Surrogate-model predictions

crystal & functional & remark & work of separation [J m⁻²] \\
\hline
Pt(111) on RuB2(210) (ruthenium diboride structure) & surrogate r²SCAN+rVV10 & this method has passed no lab check, and failed one on pairs that react & 4.07 \\
hexagonal AuSn (10-11)/L21 Co2MnSn (100) interface & surrogate r²SCAN+rVV10 & - & 2.89 \\
orthorhombic BaTiO3 (010)/mullite-type Bi2Al4O9 (001) interface & surrogate r²SCAN+rVV10 & - & 0.5 \\
hexagonal Co (10-10)/cubic LaSb (100) interface & surrogate r²SCAN+rVV10 & - & 2.28 \\
W (110) on wurtzite-structured GaN (10−10) & surrogate r²SCAN+rVV10 & this method failed its lab check & 3.35 \\
rhombohedral Y2C (10-14)/tetragonal Hf2Si (101) interface & surrogate r²SCAN+rVV10 & - & 2.26 \\
cubic K2PtCl6 (100)/cubic MgTe2 (100) interface & surrogate r²SCAN+rVV10 & - & 0.32 \\
C2/m TiO(20-1) on I-42d CdSnAs2(110) & surrogate r²SCAN+rVV10 & this method failed a lab check: work of separation & 1.76 \\